Sc3ZrCo4 in R-3m was studied in ML-r2SCAN, where its universal anisotropy index A^U equals 0.0253.

Within ML-r2SCAN, Ca2Ir4GeSr3 in P-4m2 is found to have a universal anisotropy index A^U of 1.17.

C12H30P4O4 in P-1 was studied in ML-r2SCAN+rVV10, where its universal anisotropy index A^U equals 2.27.

CaRhIn2 in Cmcm was studied in ML-r2SCAN, where its universal anisotropy index A^U equals 1.58.